- Sr9Al2ZnSiAs10 (I-42m): ML-r2SCAN, without spin-orbit coupling, over all directions CBM effective mass 0.6 m0
- Bi2ScLiCs2 (Ibam, orthorhombic): ML-r2SCAN+rVV10 CBM effective mass 1.5 m0
- Pb3Cu3WO14P2 (P3_221, trigonal): ML-r2SCAN CBM effective mass 8 m0
- ZrCdF6 (Fm-3m, cubic): ML-r2SCAN CBM effective mass 0.7 m0